Nb2CS2/ZrS3 monolayer junction / ML-r2SCAN+rVV10 with HSE06 band edges (remark: this method failed a lab check) / barrier height ΦBn 1.04 eV
monolayer WSSe (S side down) on AuIn2(111) / ML-r2SCAN+rVV10 with HSE06 band edges (remark: this method failed a lab check) / barrier height ΦBn 0.42 eV
Ta(111)/SnO monolayer junction / ML-r2SCAN+rVV10 with HSE06 band edges (remark: this method failed a lab check) / barrier height ΦBn 1.83 eV
HfN(100)/TiS3 monolayer junction / ML-r2SCAN+rVV10 with HSE06 band edges (remark: this method failed a lab check) / barrier height ΦBn 0.07 eV
Ti2CCl2/GaTe monolayer junction / ML-r2SCAN+rVV10 with HSE06 band edges (remark: this method failed a lab check) / barrier height ΦBn 1.13 eV
monolayer ZrSe2 on TiN(100) / ML-r2SCAN+rVV10 with HSE06 band edges (remark: this method failed a lab check) / barrier height ΦBn 0.18 eV
monolayer ZrS2 on ZrSiS / ML-r2SCAN+rVV10 with HSE06 band edges (remark: this method failed a lab check) / barrier height ΦBn 0.28 eV
Ru(10-11)/WSi2N4 monolayer junction / ML-r2SCAN+rVV10 with HSE06 band edges (remark: this method failed a lab check) / barrier height ΦBn 0.61 eV
Pd(111)/Bi2Se3 monolayer junction / ML-r2SCAN+rVV10 with HSE06 band edges (remark: this method failed a lab check) / barrier height ΦBn -0.49 eV
Bi(0001)/HfSe2 monolayer junction / ML-r2SCAN+rVV10 with HSE06 band edges (remark: this method failed a lab check) / barrier height ΦBn 0.19 eV
monolayer SnS on Ta2Se / ML-r2SCAN+rVV10 with HSE06 band edges (remark: this method failed a lab check) / barrier height ΦBn 0.86 eV
CoSi2(110)/PtTe2 monolayer junction / ML-r2SCAN+rVV10 with HSE06 band edges (remark: this method failed a lab check) / barrier height ΦBn 0.89 eV
monolayer GaTe on Bi(01-12) / ML-r2SCAN+rVV10 with HSE06 band edges (remark: this method failed a lab check) / barrier height ΦBn 0.59 eV
VS2/InSe monolayer junction / ML-r2SCAN+rVV10 with HSE06 band edges (remark: this method failed a lab check) / barrier height ΦBn 1.40 eV
TiN(100)/BiOCl monolayer junction / ML-r2SCAN+rVV10 with HSE06 band edges (remark: this method failed a lab check) / barrier height ΦBn -0.63 eV
Bi(01-12)/InSe monolayer junction / ML-r2SCAN+rVV10 with HSE06 band edges (remark: this method failed a lab check) / barrier height ΦBn 0.22 eV
Nb(110)/ZrNCl monolayer junction / ML-r2SCAN+rVV10 with HSE06 band edges (remark: this method failed a lab check) / barrier height ΦBn -0.15 eV
Sn(101)/WSi2N4 monolayer junction / ML-r2SCAN+rVV10 with HSE06 band edges (remark: this method failed a lab check) / barrier height ΦBn 1.09 eV
monolayer GeSe on V(110) / ML-r2SCAN+rVV10 with HSE06 band edges (remark: this method failed a lab check) / barrier height ΦBn 1.02 eV
Au(110)/Bi2Te3 monolayer junction / ML-r2SCAN+rVV10 with HSE06 band edges (remark: this method failed a lab check) / barrier height ΦBn -0.67 eV
monolayer HfSe2 on Pt(100) / ML-r2SCAN+rVV10 with HSE06 band edges (remark: this method failed a lab check) / barrier height ΦBn 0.49 eV
In(101)/WS2 monolayer junction / ML-r2SCAN+rVV10 with HSE06 band edges (remark: this method failed a lab check) / barrier height ΦBn 0.35 eV
Pd(110)/WSSe monolayer (S side down) junction / ML-r2SCAN+rVV10 with HSE06 band edges (remark: this method failed a lab check) / barrier height ΦBn 0.89 eV
TaSe2/ZrSe3 monolayer junction / ML-r2SCAN+rVV10 with HSE06 band edges (remark: this method failed a lab check) / barrier height ΦBn 0.90 eV
TiC(100)/GaSe monolayer junction / ML-r2SCAN+rVV10 with HSE06 band edges (remark: this method failed a lab check) / barrier height ΦBn 1.04 eV
Ag(111)/MoSe2 monolayer junction / ML-r2SCAN+rVV10 with HSE06 band edges (remark: this method failed a lab check) / barrier height ΦBn 0.46 eV
Td-WTe2/PdSe2 monolayer junction / ML-r2SCAN+rVV10 with HSE06 band edges (remark: this method failed a lab check) / barrier height ΦBn 1.09 eV
Au(100)/ZrSe2 monolayer junction / ML-r2SCAN+rVV10 with HSE06 band edges (remark: this method failed a lab check) / barrier height ΦBn 0.29 eV
monolayer α-In2Se3 (octahedral In down) on Ni(111) / ML-r2SCAN+rVV10 with HSE06 band edges (remark: this method failed a lab check) / barrier height ΦBn -0.32 eV
Cu(110)/antimonene monolayer junction / ML-r2SCAN+rVV10 with HSE06 band edges (remark: this method failed a lab check) / barrier height ΦBn 0.67 eV
Cd(0001)/h-BN monolayer junction / ML-r2SCAN+rVV10 with HSE06 band edges (remark: this method failed a lab check) / barrier height ΦBn 2.42 eV
Cu(100)/SnSe2 monolayer junction / ML-r2SCAN+rVV10 with HSE06 band edges (remark: this method failed a lab check) / barrier height ΦBn 0.14 eV